According to ML-r2SCAN+rVV10, Bi₂S₂ICl in Pmm2, no. 25 (remark: without LO-TO splitting) has a top zone-centre optical mode of 285 cm-1.
According to ML-r2SCAN+rVV10, C₄H₁₄Br₂N₂O in C2/c, no. 15 has a bulk elastic modulus of 15 GPa.
According to ML-r²SCAN, AgHgPS₄ in Pna2₁, no. 33 has a static relative permittivity of 12.
According to ML-r2SCAN+U and HSE06, Cs₄K₄InMoCl₄O₈ in P2₁/c, no. 14 has a static relative permittivity of 8.
At the ML-r2SCAN+rVV10 with HSE06 band edges level, a Rh(001)/BaO(110) (rock salt structure) stack shows a barrier height ΦBn of 1.0 eV.
At the ML-r²SCAN level, CaHfNi₂Sb₂ in P-4m2, no. 115 (temperature: 300) shows a direction-averaged phonon thermal conductivity of the isotopically pure crystal at 300 K from the Boltzmann transport equation with r2SCAN of 7 W m-1 K-1.
At the ML-r²SCAN level, the Be₃Ru–ZrO₂ interface (remark: a learned potential made the glass; this method failed a lab check) shows a WF_eff of 3.8 eV.
According to ML-r2SCAN+rVV10, tetragonal Ga₂AsP(100) [zincblende (110)] covered by hexagonal HfB₂(0001) (remark: this method failed a lab check) has a work of separation (WoS) of 3.3 J/m^2.
At the ML-r2SCAN+rVV10 level, a CuZn(110)/LiGaO₂(010) (β-NaFeO2 structure) stack (remark: this method failed a lab check) shows an interfacial cleavage energy of 1.1 J/m^2.
According to ML-r²SCAN, a-SiO₂/a-HfO₂ (oxide layer: 75% Ca + 25% Pb) (remark: a learned potential made the glass; this method failed a lab check; the HfO2 is largely crystalline) has a threshold voltage shift of -0.91 V.
According to ML-r²SCAN, a (100) slab of Y₂Si₂O₇ (yttrium pyrosilicate) in P2₁/m, no. 11 (from the bulk band edges) has an ionisation energy of 7.8 eV.
At the ML-r²SCAN level, the NbW₃Mo₄ (010) surface in Pmmm, no. 47 shows a surface energy γ of 3.2 J/m^2.